ML-r2SCAN predicts that Rh with H in solid solution (900 K) has a Gibbs free energy of grain boundary segregation of -0.4 eV.